{"formula": "ScY5N6", "sg": "C2/m, No. 12", "case": "C_N", "xc": "ML-r2SCAN with HSE06 band edges", "remark": "further charges may be stable", "trap level E_t − E_v (+/0) [eV]": 0.36}
{"formula": "Ac2O3", "sg": "Pna21, No. 33", "case": "Vac_O", "xc": "ML-HSE", "remark": "further charges may be stable", "trap level E_t − E_v (+/0) [eV]": 4.03}
{"formula": "SrBa2O3", "sg": "Immm, No. 71", "case": "Cl_O", "xc": "ML-HSE", "remark": "further charges may be stable", "trap level E_t − E_v (+/0) [eV]": 3.56}
{"formula": "Y2Cu2Te3S", "sg": "C2, No. 5", "case": "Sn_Y", "xc": "ML-DD-RSH-CAM", "remark": "further charges may be stable", "trap level E_t − E_v (+/0) [eV]": 0.43}